Machine-learning estimates, not calculations

Within ML-estimated HSE06, vacancy-mediated Si diffusion on the Ga sublattice in GaSb (q = -2) is found to have a migration barrier of 1.97 eV.
Within ML-estimated HSE06, diffusion of interstitial P in AlAs (q = +1) is found to have a migration barrier of 0.9 eV.
Fe migration by the interstitial mechanism in TiO2 in P42/mnm (rutile, charge +1) was studied in ML-predicted HSE06, where its migration barrier equals 0.75 eV.
A complex of a Na atom occupying a Ga lattice site and a Be atom occupying a Ga lattice site in beta-Ga2O3 was studied in estimated HSE06 (remark: shallow levels aren't counted), where its (0/+1) level relative to the valence band maximum equals 0.77 eV.
Within surrogate HSE06, As on Si's site next to interstitial Si in beta-Si3N4 in P63/m is found to have an E_bind for Fermi energy at the valence band edge (positive means attraction) of -1.39 eV.
Within ML-predicted HSE06, a complex of the vanadium interstitial and the Li interstitial in ZnO is found to have an E_bind for neutral pair from neutral constituents (positive means attraction) of -0.29 eV.
Ag on W's site next to interstitial O in 2H-WS2 in P63/mmc was studied in ML-estimated HSE06, where its E_bind for (Ag(W)–O(i)) (q = -2) from Ag(W) (q = -2) + O(i) (q = 0) (positive means attraction) equals 0.29 eV.
A complex of a N atom occupying an O lattice site and a Lu atom occupying a Hf lattice site in orthorhombic HfO2 in Pca21 was studied in ML-HSE06, where its E_bind for Fermi level at the host's own trapped hole's level (positive means attraction) equals 0.33 eV.
A complex of the Ni interstitial and Pd on a lattice site in Si was studied in ML-HSE06 (remark: shallow levels aren't counted), where its (-1/0) level relative to the valence band maximum equals 0.83 eV.
Within ML-HSE06, La on B's site next to Sn on B's site in h-BN in P63/mmc is found to have an E_bind for neutral pair from neutral constituents (positive means attraction) of 0.69 eV.
Diffusion of interstitial Hf in rhombohedral YOF in R-3m (rhombohedral, q = 0) was studied in ML-predicted HSE06, where its migration barrier equals 2 eV.
Within surrogate HSE06, a complex of Zr on a lattice site and B on a lattice site in Ge is found to have an E_bind for (B(Ge)–Zr(Ge)) (q = -1) from B(Ge) (q = -1) + Zr(Ge) (q = 0) (positive means attraction) of 0.27 eV.
Within ML-HSE06, a complex of the Li interstitial and a C antisite on the Si site in 4H-SiC in P63mc is found to have an E_bind for neutral pair from neutral constituents (positive means attraction) of 0.66 eV.
Within surrogate HSE06, a vacancy of Al next to interstitial Cu in α-Al2O3 in R-3c is found to have an E_bind for (V(Al)–Cu(i)) (q = -2) from V(Al) (q = -3) + Cu(i) (q = +1) (positive means attraction) of 2.81 eV.
Within ML-predicted r2SCAN, diffusion of interstitial Ti in CdTe (q = +4) is found to have a migration barrier of 1.36 eV.
A complex of a Li atom occupying a Be lattice site and an As atom occupying an O lattice site in wurtzite BeO in P63mc was studied in estimated HSE06, where its E_bind for (As(O)–Li(Be)) (q = +3) from As(O) (q = +3) + Li(Be) (q = 0) (positive means attraction) equals 3.22 eV.
Within ML-HSE06, a complex of a Sc atom occupying a Ga lattice site and a Ca atom occupying a Ga lattice site in GaN is found to have an E_bind for (Ca(Ga)–Sc(Ga)) (q = +1) from Ca(Ga) (q = +1) + Sc(Ga) (q = 0) (positive means attraction) of 0.07 eV.
Within ML-predicted HSE06, As on Ge's site next to interstitial Cu in rutile GeO2 in P42/mnm is found to have an E_bind for (As(Ge)–Cu(i)) (q = +3) from As(Ge) (q = +1) + Cu(i) (q = +2) (positive means attraction) of -0.7 eV.
Within ML-predicted HSE06, a complex of an In atom occupying a Zr lattice site and an I atom occupying an O lattice site in monoclinic ZrO2 is found to have an E_bind for (I(O)–In(Zr)) (q = +4) from I(O) (q = +3) + In(Zr) (q = +1) (positive means attraction) of 1.25 eV.
C on Se's site next to interstitial Co in 2H-WSe2 in P63/mmc was studied in surrogate HSE06, where its E_bind for (C(Se)–Co(i)) (q = +1) from C(Se) (q = 0) + Co(i) (q = +1) (positive means attraction) equals 0.5 eV.
A complex of a Si atom occupying a Ti lattice site and a S atom occupying an O lattice site in tetragonal SrTiO3 was studied in ML-estimated HSE06, where its E_bind for (S(O)–Si(Ti)) (q = 0) from S(O) (q = 0) + Si(Ti) (q = 0) (positive means attraction) equals 0.23 eV.
Within estimated HSE06, a complex of a N atom occupying a P lattice site and a Ga atom occupying an In lattice site in InP is found to have an E_bind for (Ga(In)–N(P)) (q = 0) from Ga(In) (q = 0) + N(P) (q = 0) (positive means attraction) of -0.11 eV.
A complex of the Cr interstitial and an Al atom occupying a Sc lattice site in cubic Sc2O3 in Ia-3 was studied in ML-HSE06 (remark: shallow levels aren't counted), where its (-2/-1) level relative to the valence band maximum equals 5.54 eV.
Hf migration by the interstitial mechanism in SnO2 in P42/mnm (rutile, charge +2) was studied in ML-predicted r2SCAN, where its migration barrier equals 1.89 eV.
A complex of a Mo atom occupying a Ga lattice site and an Ag atom occupying a Ga lattice site in GaAs was studied in ML-HSE06, where its E_bind for (Ag(Ga)–Mo(Ga)) (q = -1) from Ag(Ga) (q = -2) + Mo(Ga) (q = +1) (positive means attraction) equals 0.65 eV.
Within ML-predicted r2SCAN, diffusion of interstitial Ge in tetragonal ZrSiO4 in I41/amd (zircon-type, q = +4) is found to have a migration barrier of 0.87 eV.
A complex of an O antisite on the In site and a Fe atom occupying an In lattice site in monoclinic InGaZnO4 in P2/m (alloy in an ordered configuration) was studied in ML-HSE06, where its E_bind for (Fe(In)–O(In)) (q = +1) from Fe(In) (q = 0) + O(In) (q = +1) (positive means attraction) equals 0.28 eV.
Within surrogate HSE06, S on Se's site next to Si on Zn's site in zinc-blende ZnSe in F-43m is found to have an E_bind for (S(Se)–Si(Zn)) (q = +2) from S(Se) (q = 0) + Si(Zn) (q = +2) (positive means attraction) of 0.04 eV.
Ga on Si's site next to Na on Si's site in α-quartz SiO2 in P3221 was studied in ML-HSE06 (remark: shallow levels aren't counted), where its (0/+1) level relative to the valence band maximum equals 1.45 eV.
Within surrogate HSE06, Fe on Hf's site next to a vacancy of O in HfZrO4 in Pc (an ordered alloy) (remark: shallow levels aren't counted) is found to have a (-2/0) level relative to the valence band maximum of 4.24 eV.
Within ML-estimated HSE06, interstitial C next to interstitial Co in zinc-blende SiGe in F-43m (an ordered alloy) is found to have an E_bind for Fermi energy at the conduction band edge (positive means attraction) of 1.47 eV.
A complex of the N interstitial and a Zr atom occupying an In lattice site in bixbyite In2O3 was studied in ML-estimated HSE06, where its E_bind for neutral pair from neutral constituents (positive means attraction) equals 1.36 eV.